Within ML-r2SCAN, ScNi2Ga on Si(001), with segregated S is found to have an interface energy of -0.12 J/m².

Ca0.5Pb0.5Zr0.75Sn0.25O3/Ba0.5Pb0.5HfO3 on LaAlO3(001) was studied in an ML model of a dielectric-dependent hybrid + SOC (remark: this method failed a lab check), where its hole barrier from the first layer into the second equals 0.49 eV.

Within ML-r2SCAN, tetragonal LiCsGeO2 (I-4m2) is found to have a hole mass of 1.35 m_e.

the interface between In(101) and CaWO4(001) (scheelite structure) was studied in ML-r²SCAN+rVV10 with HSE06 band edges, where its electron barrier equals 0.92 eV.

triclinic Co2KRbBr8 (P1) was studied in ML-r²SCAN+U+rVV10, where its energy of formation equals -0.92 eV/atom.

triclinic Al7Er8SbO24 (P-1) was studied in ML-HSE06 (remark: 4f levels left out), where its estimated band gap equals 4.07 eV.

Within ML-r²SCAN+rVV10, rhombohedral Tm2CS (R-3m) is found to have a bulk modulus of 123 GPa.

rhombohedral AuMoSO7 (R-3) was studied in ML-r2SCAN, where its mean electron mass equals 3.3 m_e.